Calculated results with some random noise added

With approximate HSE06, we obtain for C replacing O complexed with C replacing O in monoclinic HfO2 (P2_1/c, no. 14) (remark: a level of C_O–C_O may be missing) a binding energy (positive if they attract) (C_O(-2) + C_O(-2) → C_O–C_O(-4)) of -0.82 eV.